We used a machine-learned model to estimate what the named method would give for every value below; these are not calculations or measurements. Some random noise has been added.

Method: surrogate DFT (r2SCAN); property: work of separation after relaxation; structure: an interface holding B at an areal density of 9.5 nm^-2 between Ni(001) and HfO$_2$(001) (baddeleyite type) (remark: not checked against measurements); value: 1.4 J/m2.
For the Au(001)-on-MnP-type IrSi(011) interface carrying 6.0 atoms of S per square nanometre (remark: not checked against measurements), we find the surrogate DFT (r2SCAN) relaxed work of adhesion to be 0.5 J/m2.
As for Pb(001) deposited over an amount of N equivalent to 1 ML on TaN-terminated TaN(11$\bar{2}$1) (ε-TaN type) (remark: this method has passed no lab check, and failed one on pairs that react), the work of adhesion (energy per area to part the interface into relaxed surfaces, leaving the impurity where the energy is lower) with surrogate r²SCAN+rVV10 comes out at 1.2 J/m2.
When Be on SiGe(001) with an extra Ta atom between lattice sites at the interface (remark: an idealized interface) is treated with surrogate DFT (r2SCAN), the segregation energy (energy change on moving the dopant from inside the semiconductor to its most stable interface site) is -2.16 eV.
